Output of a DFT surrogate (not first-principles results)

non-crystalline Ge0.18Si0.37Se0.24S0.21 was studied in ML-r2SCAN+rVV10 (remark: a learned potential made the glass), where its formation energy per atom equals -0.2 eV per atom.

Within ML-r2SCAN+rVV10, non-crystalline Ba0.86P0.14O1.21 (remark: a learned potential made the glass) is found to have a formation energy per atom of -2.9 eV per atom.

Within ML-r2SCAN+rVV10, non-crystalline Sn0.11Ge0.23Si0.24As0.42 (remark: a learned potential made the glass) is found to have a formation energy per atom of 0.0 eV per atom.

Within ML-r2SCAN+rVV10, amorphous Si83Mg17 oxynitride with 26% N (remark: a learned potential made the glass) is found to have a formation energy per atom of -2.4 eV per atom.